{"compound": "Ni3Zn2Al2", "space_group": "R-3m", "method": "ML-DFT (r2SCAN)", "plasma frequency [eV]": 5.67}
{"compound": "Al2Pr7Sc3", "space_group": "R-3m", "method": "ML-DFT (r2SCAN)", "plasma frequency [eV]": 2.23}
{"compound": "Mn5AlCo3", "space_group": "Imm2", "method": "ML-r²SCAN, from the Fermi surface", "mean plasma frequency [eV]": 2.19}
{"compound": "TiNi2BiPd5W8", "space_group": "Cm", "method": "ML-DFT (r2SCAN)", "plasma frequency [eV]": 3.02}
{"compound": "Pt2RuPdGa6", "space_group": "R-3m", "method": "ML-DFT (r2SCAN)", "plasma frequency [eV]": 5.02}
{"compound": "Rh4Ir4Ni3Hf8Sr", "space_group": "Cmmm", "method": "ML-DFT (r2SCAN)", "plasma frequency [eV]": 3.22}
{"compound": "TiInTe2", "space_group": "P-6m2", "method": "ML-DFT (r2SCAN)", "plasma energy in r2SCAN [eV]": 2.77}
{"compound": "Ru5MnTa6", "space_group": "Immm", "method": "ML-DFT (r2SCAN)", "plasma frequency [eV]": 3.79}
{"compound": "BaCa2PdIn4", "space_group": "R-3m", "method": "ML-DFT (r2SCAN)", "plasma frequency [eV]": 3.54}
{"compound": "V4Ti15Ta3N14", "space_group": "P3_221", "method": "ML-DFT (r2SCAN)", "plasma energy in r2SCAN [eV]": 2.39}
{"compound": "ZnGe10Te4AuS4", "space_group": "Cm", "method": "ML-r²SCAN+rVV10", "plasma frequency [eV]": 2.09}
{"compound": "Ga6Cu", "space_group": "Cmcm", "method": "ML-DFT (r2SCAN)", "plasma frequency [eV]": 7.16}